Approximate values from a learned model for materials that may not exist (not calculations)

With ML-r2SCAN, we obtain for Sr4AlRuO8 (space group Cmmm) (remark: without LO-TO splitting) a highest phonon wavenumber at q = 0 (without LO–TO splitting) of 777 cm-1.
Calculations on Bi3Ca6O2 (space group I4/mmm) with ML-r2SCAN yield an incompressibility of 45 GPa.
With ML-r2SCAN, we obtain for amorphous Ti38Ni52Co10 (remark: a learned potential made the glass) a density of 7.2 g/cm^3.
With ML-r2SCAN with hybrid band edges, we obtain for Sc0.9Lu0.1O1.5 on Ge (remark: a learned potential made the glass; this method failed a lab check) a barrier height for electrons going from the semiconductor to the insulator of 2.7 eV.
With ML-r2SCAN+U, we obtain for a Fe5Na6B4H3O18(1-11) slab (space group P1) an ionization energy of 5.0 eV.
Calculations on a Ti2Ga/Si (001) stack, with Mg segregated at the interface with ML-r2SCAN yield an interfacial energy γ of 0.5 J/m^2.
Calculations on La3Rh2V2Ge2Si2 (space group Immm) with ML-r2SCAN yield an intraband plasma frequency of 1.8 eV.
With ML-DD-RSH-CAM, we obtain for N on Ga's site in GaAl4N5 (space group Imm2) (remark: further charges may be stable) a (0/1-) charge transition level above the VBM of 3.2 eV.
With ML-r2SCAN+rVV10, we obtain for InLiP2Se6 (space group P212121) a hole effective mass of 1.9 m0.
With ML-r2SCAN+rVV10 with HSE06 band edges, we obtain for the Cu (111)/TbVO4 (100) interface (remark: this method failed a lab check; 4f levels left out) an electron injection barrier of 0.4 eV.
With ML-HSE06, we obtain for amorphous Sb27Si13Te51Se9 (remark: a learned potential made the glass) an estimated bandgap without tail states of 1.6 eV.
Calculations on BaSrY8In10 (space group R-3m) with ML-r2SCAN yield an intraband plasma frequency of 3.0 eV.
With ML-r2SCAN, we obtain for a CrN(311) slab (space group Fm-3m) (from the bulk band edges) an ionization energy of 4.4 eV.
Calculations on BeTlNaCl4 (space group P21/m) with ML-r2SCAN+rVV10 yield a hole effective mass of 1.6 m0.
Calculations on a film of crystalline HfMoC2 on ZrO2, with 4.5 O/nm² at the interface with ML-r2SCAN (remark: a learned potential made the glass; this method failed a lab check) yield an effective work function of the metal on the dielectric of 3.8 eV.
With ML-r2SCAN, we obtain for Be2SiC2 (space group P42/nmc) a formation energy from the elements of -0.1 eV atom⁻¹.
With ML-r2SCAN with HSE06's shift, we obtain for amorphous As0.65Sc0.21Te0.14 (remark: a learned potential made the glass; this method failed a lab check) an estimated Tauc gap energy E_T of 1.3 eV.
Calculations on Al6Ge (space group C222) with ML-r2SCAN (remark: without LO-TO splitting) yield a highest phonon wavenumber at q = 0 (without LO–TO splitting) of 357 cm-1.
With ML-r2SCAN+rVV10, we obtain for amorphous aluminum silicon oxynitride (Si/(Al+Si) = 0.22, N/(N+O) = 0.5) (remark: a learned potential made the glass) a ΔE_f of -2.2 eV atom⁻¹.
Calculations on In3BiTe6 (space group P21/m) with ML-r2SCAN+rVV10 yield a modulus of rigidity of 12 GPa.
With ML-r2SCAN+rVV10, we obtain for ZnHg2Se3 (space group Imm2) an incompressibility of 58 GPa.
With ML-r2SCAN+rVV10, we obtain for the (332) surface of La4P3 (space group I-43d) a surface energy per unit area of 1.2 J/m^2.
With ML-r2SCAN, we obtain for amorphous Si0.54Mg0.31Ta0.15O1.77 (remark: a learned potential made the glass) a formation energy E_f of -2.9 eV atom⁻¹.
Calculations on a CoAl3Se6(2-1-16) slab (space group R-3) with an ML model of the study of adsorption in HSE06+D4 (starting from r2SCAN's structures) yield a S adsorption energy (HSE06+D4) of 0.0 eV.